Neural-network predictions for possibly hypothetical materials (not simulated directly).

Mg2Te4Pd2Pt (space group P-1) / ML-DFT (r2SCAN) / modulus of rigidity 19.1 GPa